Surrogate-model predictions for known or invented materials (not calculations):

(1 2 1) Cd₇Mg₈P₃₂PdSn₁₆ surface in P4̄, no. 81 by ML-r2SCAN => surface energy γ 0.8 J/m2
RuNiB in Pnma, (210) surface by ML-r2SCAN => surface energy γ 2.3 J/m2
(2 1 1) B₅CuLuO₁₀ surface in Ibam, no. 72 by ML-r2SCAN => surface energy γ 0.9 J/m2
(1 1 1) Ga₃La₂Sn₃ surface in Pmmm, no. 47 by ML-r2SCAN => surface energy γ 0.6 J/m2
(3 1 0) Ge₃Sc₁₀Se₃ surface in I2₁3, no. 199 by ML-r2SCAN+rVV10 => surface energy γ 1.3 J/m2
(101̄0) Cl₆CsLiPu surface in P3̄1c, no. 163 by ML-r2SCAN+U+rVV10 => surface energy γ 0.2 J/m2
CuCdS2 in Cm, (10-1) surface by ML-r2SCAN => surface energy γ 0.4 J/m2
NaCa2YO4 in I-42m, (001) surface by ML-r2SCAN => surface energy γ 0.8 J/m2
(1 1 1) CHoRu₂Si surface in Cmcm, no. 63 by ML-r2SCAN => surface energy γ 2.1 J/m2
(0 0 1) As₃Ba₂Pd₇Zn surface in I4̄m2, no. 119 by ML-r2SCAN => surface energy γ 0.8 J/m2
(0 0 1) AlF₃O₂S₂Si surface in P4̄, no. 81 by ML-r2SCAN => surface energy γ 0.3 J/m2
(1 1 2) LaNiP₂Ru surface in I4̄m2, no. 119 by ML-r2SCAN => surface energy γ 1.0 J/m2
(2 1 3) Mg₃NiTe₄ surface in I4/mmm, no. 139 by ML-r2SCAN+rVV10 => surface energy γ 0.5 J/m2
(1 1 0) As₇Ca₄Ge₄Sb surface in F4̄3m, no. 216 by ML-r2SCAN => surface energy γ 0.5 J/m2
GdPtSb in F-43m, (110) surface by ML-r2SCAN => surface energy γ 1.2 J/m2
Y3Pt4Pb2 in I4/mmm, (001) surface by ML-r2SCAN => surface energy γ 0.2 J/m2
(1 1 0) AgBi₅Nb₄S₁₈ surface in Pmc2₁, no. 26 by ML-r2SCAN => surface energy γ 0.3 J/m2
(1 0 0) BeCl₄CsLi surface in P2₁/m, no. 11 by ML-r2SCAN => surface energy γ 0.1 J/m2
Sr6Ca3Al10Si6Ru6 in Fddd, (001) surface by ML-r2SCAN => surface energy γ 0.7 J/m2
(2 0 1̄) Ir₉Nb₂V₄ surface in C2/c, no. 15 by ML-r2SCAN => surface energy γ 2.7 J/m2
Pt2SnGe in P21/m, (100) surface by ML-r2SCAN => surface energy γ 1.1 J/m2
(123̄2) PZT 75/25 surface in R3m, no. 160 by ML-r2SCAN => surface energy γ 1.1 J/m2
Tl3Cr19S30 in Fm-3m, (110) surface by ML-r2SCAN => surface energy γ 0.8 J/m2
Nb3Cu2Pb2 in P4/mmm, (201) surface by ML-r2SCAN => surface energy γ 1.1 J/m2
(101̄0) Al₂Pd₃Y surface in P6/mmm, no. 191 by ML-r2SCAN => surface energy γ 1.6 J/m2
(1 2 1) Al₂BiNdO₆ surface in Imm2, no. 44 by ML-r2SCAN+rVV10 => surface energy γ 1.7 J/m2
(1 1 0) CaO₆Si₂Zn surface in C2/c, no. 15 by ML-r2SCAN => surface energy γ 0.9 J/m2
(101̄1) Hf₃Sb surface in R3̄m, no. 166 by ML-r2SCAN => surface energy γ 1.5 J/m2
(101̄0) vanadium monosulfide surface in P6₃/mmc, no. 194 by ML-r2SCAN => surface energy γ 1.3 J/m2
(101̄4) As₃Ge₄Rb surface in R3̄m, no. 166 by ML-r2SCAN => surface energy γ 0.4 J/m2
(4 0 1) AsSb₂Se surface in Cm, no. 8 by ML-r2SCAN+rVV10 => surface energy γ 0.3 J/m2
Dy2Nb3Si4 in Pnma, (100) surface by ML-PBEsol => surface energy γ 2.2 J/m2